Machine-learning estimates, not calculations

Crystal & Method & Remark & Interfacial work of separation [J/m^2] \\
\hline
HfTe2(0001) on a RbBr(110) substrate & ML-predicted r2SCAN+rVV10 & this method failed a lab check: work of separation & 0.2 \\
V2GaC(0001) on a HfMo2(110) substrate & ML-predicted r2SCAN+rVV10 & - & 4.8 \\
MoP(10-10) on a hexagonal La(0001) substrate & ML-predicted r2SCAN+rVV10 & - & 3.5 \\
Au(100) on a Nb3Se4(10-10) substrate & ML-predicted r2SCAN+rVV10 & - & 1.6 \\
TlCl(110) on a RbBr(100) substrate & ML-predicted r2SCAN+rVV10 & - & 0.3 \\
Im-3m K(110) on Fm-3m NaI(110) & ML-predicted r2SCAN+rVV10 & this method failed a lab check: work of separation & 0.3 \\
Zr2InN(0001) on a Ni(110) substrate & ML-predicted r2SCAN+rVV10 & - & 4.8 \\
Fm-3m CaF2(111) on Fm-3m RbF(100) & ML-predicted r2SCAN+rVV10 & - & 0.3 \\
CoSi(111) on a TaC(100) substrate & ML-predicted r2SCAN+rVV10 & - & 3.4 \\
Mg(0001) on a LaOF(101) substrate & ML-predicted r2SCAN+rVV10 & this method failed a lab check: work of separation & 0.6 \\
AgMg(110) on a β-NaFeO2-structured LiGaO2(010) substrate & ML-predicted r2SCAN+rVV10 & this method failed a lab check: a work of adhesion's change between two substrates & 1.4 \\
Mo(111) on a Ni3B(010) substrate & ML-predicted r2SCAN+rVV10 & - & 5.3 \\